Machine-learning estimates, not calculations

According to ML-estimated r2SCAN+rVV10, Nb3Sn(100) grown on Ti6Ge5(010) has an ideal work of separation (W_sep) of 3.5 J m⁻².
According to ML-estimated r2SCAN+rVV10, Cmcm MgTi2O5(001) on Pm-3m Ca3PN(100) has an ideal work of separation (W_sep) of 1.9 J m⁻².
At the ML-estimated r2SCAN+rVV10 level, TbAs(100) grown on Ba2ZrO4(001) (remark: this method failed a lab check: work of separation) shows an ideal work of separation (W_sep) of 1.1 J m⁻².
According to ML-estimated r2SCAN+rVV10, YAg(111) grown on K3P(0001) (remark: this method failed a lab check: work of separation) has an ideal work of separation (W_sep) of 0.8 J m⁻².
According to ML-estimated r2SCAN+rVV10, WTe2(001) grown on BeO(10-10) (remark: this method failed a lab check: work of separation) has an ideal work of separation (W_sep) of 0.3 J m⁻².
At the ML-estimated r2SCAN+rVV10 level, ScSe(100) grown on TiAlN2(001) [rock salt (100)] shows an ideal work of separation (W_sep) of 1 J m⁻².
At the ML-estimated r2SCAN+rVV10 level, MoB2(01-12) grown on Ti2GaC(0001) shows an ideal work of separation (W_sep) of 4.3 J m⁻².
According to ML-estimated r2SCAN+rVV10, SiSe2(110) grown on MgGeO3(110) has an ideal work of separation (W_sep) of 0.3 J m⁻².